All results below come from a machine-learned surrogate that estimates what the named method would give; none is a calculation or measurement. Some random noise has been added.

The surrogate HSE06 value of the binding energy (positive if they attract) (between neutral defects) for Ba on Si's site next to interstitial Mn in ZrSiO4 (I41/amd) is 6.3 eV.
What does surrogate HSE06 give for the E_bind (neutral defects, energy released on pairing) of a sodium–vacancy defect pair (NaAl–VAl) in wurtzite AlN (P6_3mc)? about 1.5 eV.
Applied to an oxygen interstitial adjacent to oxygen-site selenium (O(i)–Se(O)) in ferroelectric orthorhombic hafnia, surrogate HSE06 gives the Eb (> 0 is attractive) for neutral pair from neutral constituents as 0.26 eV.
Evaluating the interstitial detachment energy (cost of moving the added interstitial far from the cluster, all species neutral) for the Au interstitial trapped by a single Ge4V defect in diamond cubic Si with surrogate HSE06 gives 4.9 eV.
With exchange and correlation described by surrogate r2SCAN+rVV10, the separation energy per unit area (after relaxation, impurity kept on the side that minimizes the energy) for the Sb(0001)/Al2O3(100) (β-gallia type) interface after the addition of B at a dose of 1.1e15 cm^-2 (remark: this method failed a lab check: a work of adhesion's change between two substrates) is 0.3 J m⁻².
Next is Cd on Si's site next to Sn on Ge's site in zinc-blende SiGe (F-43m, an ordered alloy), where surrogate HSE06 puts the binding energy Eb for neutral pair from neutral constituents (energy released on pairing) at 0.09 eV.
Checked the surrogate HSE06 binding energy (positive if they attract) (between neutral defects) for Cd on Zn's site next to interstitial Ru in zinc-blende ZnS (F-43m) and got 0.9 eV.
Turning to the Cd(Ga)-Cl(N) associate in GaN, the surrogate HSE06 binding energy (positive if they attract) (between neutral defects) amounts to about 3.6 eV.
With exchange and correlation described by surrogate HSE06, the binding energy (positive if bound) for neutral defects for the Cr_{i}–N_{S} complex in 2H-tungsten(IV) sulfide is 3.1 eV.
As for a single B atom replacing Si at the junction of NbNi3 (relaxed from COD 1522733) and Si(001) (remark: an idealized interface), the interface segregation energy with surrogate r2SCAN comes out at -0.2 eV.
Property: relaxed work of separation; system: a layer of Zn(0001) on a substrate of FeB-type HfSi(111) with 3.1 atoms of O per square nanometre sandwiched between them (remark: this method has passed no lab check, and failed one on pairs that react); surrogate r2SCAN+rVV10 value: 1.23 J m⁻².
The surrogate HSE06 interstitial-to-cluster binding energy for diamond cubic Si (Fd-3m, No. 227) containing an extra Cr atom between lattice sites attached to the vacancy-centred Al4V cluster (remark: all defects neutral) is 2.40 eV.
For the binding energy (positive if they attract) (between neutral defects) for Cd on Si's site next to interstitial F in diamond cubic Si (Fd-3m), the surrogate HSE06 value is 1.3 eV.
Question: For Ba on Hf's site next to interstitial Au in monoclinic HfO2 (P21/c), what is the pair binding energy (energy cost of separating the pair) for neutral defects in surrogate HSE06? Answer: 1.9 eV.
